These calculated values have been blurred a little, so none is exact

Q: What does approximate HSE06 give for a defect pair of Al substituting for Hf and H in an interstitial position in HfO2 (hafnium oxide) in Pca2_1, no. 29?
A: The E_b (> 0 is attractive) for (Al_{Hf}–H_{i})^2- formed from Al_{Hf}^- + H_{i}^- is -0.05 eV.

Task: estimate the approximate HSE06 result for a defect pair of C substituting for Al and La substituting for Al in alpha-alumina in R-3c, no. 167.
Answer: E_b (> 0 is attractive) for (C_{Al}–La_{Al})^- formed from C_{Al}^- + La_{Al}^0 1.18 eV

Task: estimate the approximate HSE06 result for a defect pair of C substituting for O and Ga substituting for Zr in monoclinic zirconia.
Answer: E_b (> 0 is attractive) for (C_{O}–Ga_{Zr})^+ formed from C_{O}^2+ + Ga_{Zr}^- 2.39 eV

Task: estimate the approximate HSE06 result for a defect pair of S substituting for O and Sn substituting for Ga in monoclinic gallium oxide.
Answer: E_b (> 0 is attractive) for neutral defects -0.1 eV

Q: What does approximate HSE06 give for a defect pair of a Ge substitutional and a Zn substitutional in diamond cubic silicon?
A: The E_b (> 0 is attractive) for (Ge_{Si}–Zn_{Si})^- formed from Ge_{Si}^0 + Zn_{Si}^- is 0.05 eV.

Task: estimate the approximate HSE06 result for C on B's site next to C on B's site in h-BN in P63/mmc.
Answer: E_b (> 0 is attractive) for (C_{B}–C_{B})^2+ formed from C_{B}^+ + C_{B}^+ -1.46 eV

Q: What does approximate HSE06 give for a defect pair of Al substituting for In and W substituting for In in cubic indium oxide?
A: The E_b (> 0 is attractive) for neutral defects is 0.24 eV.

Q: What does approximate HSE06 give for a defect pair of Al substituting for Zr and Ta substituting for Hf in HfZrO4 (HZO) in Pc, no. 7 (an ordered alloy)?
A: The E_b (> 0 is attractive) for (Al_{Zr}–Ta_{Hf})^2- formed from Al_{Zr}^- + Ta_{Hf}^- is 0.05 eV.

Q: What does approximate HSE06 give for a defect pair of Al substituting for Si and a C-site vacancy in β-silicon carbide (remark: Al_Si(0) may not be converged)?
A: The E_b (> 0 is attractive) for neutral defects is 2.69 eV.

Q: What does approximate HSE06 give for a defect pair of Mn substituting for Ga and O substituting for N in wurtzite gallium nitride?
A: The E_b (> 0 is attractive) for (Mn_{Ga}–O_{N})^+ formed from Mn_{Ga}^0 + O_{N}^+ is 0.49 eV.

Task: estimate the approximate HSE06 result for a defect pair of Zn substituting for Cu and H in an interstitial position in Cu2O (cuprous oxide) in Pn-3m, no. 224 (remark: the host may rearrange around H_i(-1)).
Answer: E_b (> 0 is attractive) for Fermi energy at the conduction band edge 0.22 eV

Q: What does approximate HSE06 give for Ta on W's site next to a vacancy of S in 2H-WS2 in P63/mmc?
A: The E_b (> 0 is attractive) for (Ta_{W}–V_{S})^- formed from Ta_{W}^- + V_{S}^0 is 0.22 eV.